Neither calculated nor measured, every value below is a machine-learned model's estimate of what the named method would find. Some random noise has been added.

Modelling In(101)/HfO2(101) (tetragonal zirconia structure) with Mg impurities at 9.8e14 cm⁻² between film and substrate (remark: this method failed a lab check: a work of adhesion's change between two substrates) with ML-r2SCAN+rVV10, one finds that the separation energy per unit area (after relaxation, impurity kept on the side that minimizes the energy) is 1.2 J/m2.
Density functional theory with ML-r2SCAN puts the separation energy per unit area (after relaxation, impurity kept on the side that minimizes the energy) for an overlayer of Rh(111) on rutile-type IrO2(101) with H at 0.47 monolayer coverage at the buried interface (remark: not checked against measurements) at 1.73 J/m2.
Turning to Cu(111) deposited over C at a dose of 1.2e15 cm^-2 on ZrO2-ended BaZrO3(001) (cubic perovskite structure) (remark: not checked against measurements), the ML-r2SCAN relaxed work of separation (impurity left on the energetically preferred surface) amounts to 0.2 J/m².
The film-substrate work of separation (including relaxation, with the impurity remaining on the surface where it is more stable) for the TiN(001)/tungsten carbide-type TaN(10-10) interface with 7.1 atoms/nm² of N (remark: this method has passed no lab check, and failed one on pairs that react), according to ML-r2SCAN+rVV10, is about 0.5 J/m2.
Note that the ML-r2SCAN relaxed work of separation for Au(111) on BeO(11-20) (wurtzite structure) with C at a dose of 1.4e15 cm^-2 between them (remark: not checked against measurements) is 0.0 J/m².
Using ML-r2SCAN, we find that the interfacial work of separation for the Sn(100)-on-Co-ended FeSi-type CoSi(111) interface carrying Zr impurities at 5.3e14 cm⁻² (remark: not checked against measurements) is 2.0 J/m2.
Density functional theory with ML-r2SCAN+rVV10 puts the work of separation (relaxed, with the impurity staying on whichever surface gives the lower energy) for a layer of Sb(0001) on a substrate of Ta2Si(101) (CuAl2 structure) with H at a dose of 3.1e14 cm^-2 sandwiched between them (remark: this method has passed no lab check, and failed one on pairs that react) at about 1.7 J/m2.
At the ML-r2SCAN+rVV10 level, the work of separation for the interface between Ta(110) and C-ended antiperovskite-type Ti3AlC(111) containing O at 0.17 monolayer coverage (remark: this method has passed no lab check, and failed one on pairs that react) is 4.71 J/m².
If ML-r2SCAN is used for the Al(111)-on-TiSi-ended Mn5Si3-type Ti5Si3(0001) interface carrying 12.5 atoms of S per square nanometre (remark: not checked against measurements), the resulting film-substrate work of separation (including relaxation, with the impurity remaining on the surface where it is more stable) is about 2.1 J/m2.
Modelling a film of RuAl(110) on YF3(111) (β-YF3 structure) with an amount of C equivalent to 3/4 ML at the interface (remark: not checked against measurements) with ML-r2SCAN, one finds that the relaxed work of separation (cost per unit area of detaching the film, with the impurity on the more favourable face) is 0.2 J/m².
As for a layer of Sb(0001) on a substrate of Si-ended CoSi(111) (FeSi structure) with F at a dose of 2.3e14 cm^-2 sandwiched between them (remark: not checked against measurements), the interfacial work of separation with ML-r2SCAN comes out at about 0.62 J/m2.
Evaluating the relaxed work of separation (impurity left on the energetically preferred surface) for the NiAl(110)/B-ended aluminium diboride-type ZrB2(0001) interface after the addition of Al at a dose of 1.0e15 cm^-2 (remark: this method has passed no lab check, and failed one on pairs that react) with ML-r2SCAN+rVV10 gives 4.0 J/m2.
Based on ML-r2SCAN, the film-substrate work of separation (including relaxation, with the impurity remaining on the surface where it is more stable) for the Ta(110)/TiO2-ended cubic perovskite-type SrTiO3(001) stack with Zr at an areal density of 13.2 nm^-2 between the layers (remark: not checked against measurements) is estimated at 2.38 J/m².
For W(110) on Nb2O5(111) (B-type pentoxide structure) with 6.9e14 F atoms per square centimetre between them (remark: this method failed a lab check: a work of adhesion's change between two substrates), ML-r2SCAN+rVV10 gives the interfacial work of separation as 0.83 J/m².
When the TiN(001)/ReB2(11-20) (rhenium diboride structure) interface with Mg impurities at 1.2e15 cm⁻² (remark: this method has passed no lab check, and failed one on pairs that react) is treated with ML-r2SCAN+rVV10, the work of separation is 1.8 J/m2.
The ML-r2SCAN+rVV10 prediction for the relaxed interfacial work of separation of the Rh(001)/lithium niobate-type LiNbO3(11-20) interface with 0.82 ML of B (remark: this method failed a lab check: a work of adhesion's change between two substrates) is about 1.6 J/m².
Next is the V(110)-on-paratellurite-type TeO2(101) interface carrying 1/2 ML of Cl (remark: not checked against measurements), where ML-r2SCAN puts the film-substrate work of separation (including relaxation, with the impurity remaining on the surface where it is more stable) at 1.7 J/m2.
